Machine-learning estimates for possibly hypothetical materials (not first-principles results).

ML-HSE06 + spin-orbit coupling run on interface of SiGe (Ge fraction 0.84375) with SiGe (Ge fraction 0.53125) on Si0.71875Ge0.28125(001) (remark: this method failed a lab check) finished: electron barrier from the first layer into the second = -0.13 eV
ML-HSE06 + spin-orbit coupling run on interface of Al0.0625Ga0.9375As0.1875P0.8125 with GaAs0.3125P0.4375Sb0.25 on GaAs(001) (remark: this method failed a lab check) finished: electron barrier from the first layer into the second = 0.20 eV
ML-HSE06 + spin-orbit coupling run on interface of In0.125Al0.75Ga0.125As with MgSSe (Se fraction 0.9375) on InP(001) (remark: this method failed a lab check) finished: electron barrier from the first layer into the second = 0.11 eV
ML-HSE06 + spin-orbit coupling run on GaAs0.5625Sb0.4375/In0.5Al0.5As0.125P0.875 on InP(001) (remark: this method failed a lab check) finished: electron barrier from the first layer into the second = 0.24 eV
ML-HSE06 + spin-orbit coupling run on interface of GaSb with In0.4375Al0.5625As0.375Sb0.625 on GaSb(110) (remark: this method failed a lab check) finished: electron barrier from the first layer into the second = 0.09 eV
ML-HSE06 + spin-orbit coupling run on In0.25Al0.75As/In0.125Ga0.875As on InP(110) (remark: this method failed a lab check) finished: electron barrier from the first layer into the second = -0.79 eV
ML-HSE06 + spin-orbit coupling run on interface of InAs with In0.3125Al0.125Ga0.5625As0.5Sb0.5 on AlAs0.6875Sb0.3125(001) (remark: this method failed a lab check) finished: electron barrier from the first layer into the second = 0.68 eV
ML-HSE06 + spin-orbit coupling run on interface of AlGaP (Al fraction 0.3125) with InAsP (P fraction 0.8125) on AlAs0.9375P0.0625(001) (remark: this method failed a lab check) finished: electron barrier from the first layer into the second = -0.22 eV
ML-HSE06 + spin-orbit coupling run on interface of InGaAs (In fraction 0.625) with InAlAs (In fraction 0.4375) on In0.4375Al0.5625As0.4375P0.5625(001) (remark: this method failed a lab check) finished: electron barrier from the first layer into the second = 0.70 eV
ML-HSE06 + spin-orbit coupling run on interface of InAlAs (In fraction 0.8125) with Hg0.125Cd0.25Mg0.625Te on CdTe(001) (remark: this method failed a lab check) finished: electron barrier from the first layer into the second = 1.27 eV
ML-HSE06 + spin-orbit coupling run on interface of Zn0.8125Mg0.1875S0.3125Se0.6875 with SiSn (Sn fraction 0.09375) on Ge(001) (remark: this method failed a lab check) finished: electron barrier from the first layer into the second = -0.43 eV
ML-HSE06 + spin-orbit coupling run on interface of MgZnO (Mg fraction 0.125) with AlN on ZnO(0001) (remark: this method failed a lab check) finished: electron barrier from the first layer into the second = 1.47 eV
ML-HSE06 + spin-orbit coupling run on interface of Al0.5625Ga0.4375As0.4375P0.5625 with Zn0.3125Mg0.6875S0.875Te0.125 on Si(001) (remark: this method failed a lab check) finished: electron barrier from the first layer into the second = 0.13 eV
ML-HSE06 + spin-orbit coupling run on interface of GaAs with In0.4375Ga0.5625As0.0625P0.9375 on AlP(001) (remark: this method failed a lab check) finished: electron barrier from the first layer into the second = -0.01 eV
ML-HSE06 + spin-orbit coupling run on In0.1875Al0.375Ga0.4375Sb/Al0.5Ga0.5Sb on Zn0.375Cd0.625Te(001) (remark: this method failed a lab check) finished: electron barrier from the first layer into the second = 0.10 eV
ML-HSE06 + spin-orbit coupling run on Si0.59375Ge0.40625/Ge0.90625Sn0.09375 on Ge(110) (remark: this method failed a lab check) finished: electron barrier from the first layer into the second = 0.08 eV